Rough figures, taken from calculations and perturbed at random

| compound | space group | system | functional | remark | result |
|---|---|---|---|---|---|
| α-quartz germanium dioxide | P3$_{1}$21 | interstitial Cr (Cr$_{i}$) diffusion, 3+ charge state, unpaired electrons: 3 | approximate DFT-r2SCAN | - | E$_{m}$ along [0 0 1] 0.79 eV |
| InGaZnO4 | P2/m | S migration by the interstitial mechanism, ordered crystalline, charge 0 | approximate DFT-r2SCAN | - | E$_{m}$ along [0 1 0] 0.82 eV |
| zircon-type ZrSiO$_{4}$ | I4$_{1}$/amd | interstitial Mo (Mo$_{i}$) diffusion, 6+ charge state | approximate DFT-HSE06 | - | E$_{m}$ along [0 0 1] 1.38 eV |
| zincblende cadmium telluride | F$\bar{4}$3m | interstitial Br (Br$_{i}$) diffusion, 1- charge state | approximate DFT-r2SCAN | - | barrier to long-range migration in three dimensions 0.62 eV |
| CaF2 | Fm-3m | Na migration by the interstitial mechanism, fluorite-type, charge +1 | approximate DFT-r2SCAN | - | barrier to long-range migration in three dimensions 2.95 eV |
| ZnSe | F-43m | C migration by the interstitial mechanism, zinc-blende, charge 0, unpaired electrons: 2 | approximate DFT-r2SCAN | If the spin changes on the way, to 0 unpaired electrons, the barrier in r2SCAN could be as low as 0.99 eV; If the spin changes on the way, to 0 unpaired electrons, the barrier in HSE06 could be as low as 0.88 eV; In r2SCAN, in the smaller cell, this record's own spin lies at only 0.86 eV at the highest saddle of the path with 0 unpaired electrons | barrier to long-range migration in three dimensions 1.15 eV |
| cuprite cuprous oxide | Pn$\bar{3}$m | interstitial P (P$_{i}$) diffusion, 1- charge state | approximate DFT-r2SCAN | 1 of the search's elastic bands or relaxations gave no result, which could hide a lower path; In r2SCAN the search met a form with two or more host atoms on other elements' sites, 1.6 eV under the path's top; The lowest form's or the saddle's largest moves, in the smaller cell and then in HSE06, add up to over 0.8 Å, so HSE06's value is less sure | barrier to long-range migration in three dimensions 2.07 eV |
| Al | Fm-3m | H migration by the interstitial mechanism, fcc | approximate DFT-r2SCAN | - | barrier to long-range migration in three dimensions 0.41 eV |
| CoSi2 | Fm-3m | Pd migration by the vacancy mechanism, fluorite-type, on Co's site, paired with a vacancy of Co | approximate DFT-r2SCAN | - | barrier to long-range migration in three dimensions 2.03 eV |
| rhombohedral lithium tantalate | R3c | interstitial Na (Na$_{i}$) diffusion, 1+ charge state | approximate DFT-HSE06 | - | barrier to long-range migration in three dimensions 2.12 eV |
| InP | F-43m | W migration by the interstitial mechanism, zinc-blende, charge +1, unpaired electrons: 1 | approximate DFT-r2SCAN | The search reached its limit of time before it had tried every likely hop, so a lower path is likelier than usual; If the spin changes on the way, to 3 unpaired electrons, the barrier in r2SCAN could be as low as 0.95 eV; If the spin changes on the way, to 3 unpaired electrons, the barrier in HSE06 could be as low as 0.78 eV | barrier to long-range migration in three dimensions 1.02 eV |
| wurtzite aluminum nitride | P6$_{3}$mc | migration of the Zr$_{Al}$–V$_{Al}$ pair, 2- charge state | approximate DFT-HSE06 | - | barrier to long-range migration in three dimensions 2.8 eV |
| hcp cobalt | P6$_{3}$/mmc | migration of the Ge$_{Co}$–V$_{Co}$ pair | approximate DFT-r2SCAN | - | barrier to long-range migration in three dimensions 0.74 eV |
| 3C-silicon carbide | F$\bar{4}$3m | interstitial Cl (Cl$_{i}$) diffusion, 1- charge state | approximate DFT-HSE06 | At the lowest form or the saddle a carrier is only weakly bound, and spreads over much of the supercell | barrier to long-range migration in three dimensions 1.48 eV |
| TiC | Fm-3m | Zr migration by the vacancy mechanism, rock-salt, on Ti's site, paired with a vacancy of Ti | approximate DFT-r2SCAN | The C atoms round a vacancy of Ti can bond to each other in many ways, of which a search meets only some | barrier to long-range migration in three dimensions 5.5 eV |
| corundum alumina | R$\bar{3}$c | interstitial Au (Au$_{i}$) diffusion, 1- charge state | approximate DFT-r2SCAN | In r2SCAN a form with the displaced host atom further from the guest, or the host further rearranged, lies up to 0.1 eV below the lowest compact form | barrier to long-range migration in three dimensions 1.49 eV |
| GaSb | F-43m | Zr migration by the interstitial mechanism, zinc-blende, charge +1, unpaired electrons: 3 | approximate DFT-HSE06 | If the spin changes on the way, to 1 unpaired electrons, the barrier in r2SCAN could be as low as 1.47 eV | barrier to long-range migration in three dimensions 1.59 eV |
| zincblende gallium arsenide | F$\bar{4}$3m | interstitial Fe (Fe$_{i}$) diffusion, 1+ charge state, unpaired electrons: 3 | approximate DFT-HSE06 | The search reached its limit of time before it had tried every likely hop, so a lower path is likelier than usual | barrier to long-range migration in three dimensions 0.45 eV |
| Cu | Fm-3m | Zr migration by the vacancy mechanism, fcc, on Cu's site, paired with a vacancy of Cu | approximate DFT-r2SCAN | - | barrier to long-range migration in three dimensions 0.59 eV |
| hexagonal lanthanum oxide | P$\bar{3}$m1 | interstitial Cu (Cu$_{i}$) diffusion, 1+ charge state | approximate DFT-HSE06 | - | E$_{m}$ in the (0 0 1) plane 0.45 eV |
| bcc tantalum | Im$\bar{3}$m | migration of the Cr$_{Ta}$–V$_{Ta}$ pair | approximate DFT-r2SCAN | - | barrier to long-range migration in three dimensions 1.02 eV |
| rocksalt titanium nitride | Fm$\bar{3}$m | migration of the Ag$_{Ti}$–V$_{Ti}$ pair | approximate DFT-r2SCAN | - | barrier to long-range migration in three dimensions 3.41 eV |
| tetragonal strontium titanate | I4/mcm | interstitial Zr (Zr$_{i}$) diffusion, 4+ charge state | approximate DFT-r2SCAN | - | barrier to long-range migration in three dimensions 3.32 eV |
| HfO2 | P21/c | S migration by the vacancy mechanism, monoclinic, on O's site, paired with a vacancy of O, charge +2 | approximate DFT-r2SCAN | - | E$_{m}$ in the (1 0 0) plane 2.02 eV |